Surrogate-model predictions

{"compound": "film of ZrGe2 (010) (Cmcm) on Mn2Au (001) (I4/mmm)", "method": "ML-estimated r2SCAN+rVV10", "work of separation [J/m²]": 2.91}
{"compound": "film of ZrRh3 (111) (Pm-3m) on ZrIr3 (111) (Pm-3m)", "method": "ML-estimated r2SCAN+rVV10", "work of separation [J/m²]": 5.62}
{"compound": "film of AuZn (100) (Pm-3m) on Zr5Te4 (100) (I4/m)", "method": "ML-estimated r2SCAN+rVV10", "work of separation [J/m²]": 1.22}
{"compound": "film of Ag (110) (Fm-3m) on PbZrO3 (001) (Pbam)", "method": "ML-estimated r2SCAN+rVV10", "remark": "this method failed a lab check: work of separation", "work of separation [J/m²]": 0.95}
{"compound": "Fm-3m Ac(111) on P63/mmc TaS2(0001)", "method": "ML-estimated r2SCAN+rVV10", "work of separation [J/m²]": 2.49}
{"compound": "film of NdB6 (111) (Pm-3m) on Pb (110) (Fm-3m)", "method": "ML-estimated r2SCAN+rVV10", "work of separation [J/m²]": 0.83}
{"compound": "film of Dy2O3 (110) (Ia-3) on CuBS2 (101) (I-42d)", "method": "ML-estimated r2SCAN+rVV10", "work of separation [J/m²]": 1.3}
{"compound": "film of LiPd (0001) (P-6m2) on TmIn3 (110) (Pm-3m)", "method": "ML-estimated r2SCAN+rVV10", "work of separation [J/m²]": 2.53}
{"compound": "film of ZrH2 (101) (I4/mmm) on CaZn2As2 (0001) (P-3m1)", "method": "ML-estimated r2SCAN+rVV10", "remark": "this method failed a lab check: work of separation", "work of separation [J/m²]": 1.28}
{"compound": "film of Fe4N (110) (Pm-3m) on BiGaO3 (100) (Pcca)", "method": "ML-estimated r2SCAN+rVV10", "remark": "this method failed a lab check: work of separation", "work of separation [J/m²]": 2.34}
{"compound": "Pm-3m Ni3Ge(100) on Pm-3n V3Sb(110)", "method": "ML-estimated r2SCAN+rVV10", "work of separation [J/m²]": 5.75}
{"compound": "film of PbF2 (111) (Fm-3m) on Si2N2O (110) (Cmc21)", "method": "ML-estimated r2SCAN+rVV10", "work of separation [J/m²]": 1.58}